Estimates for ideal, clean interfaces

crystal & functional & ideal work of separation (W_sep) [J m⁻²] \\
\hline
CuAl(001)/Hf2Si(001) interface & ML-r2SCAN+rVV10 & 3.77 \\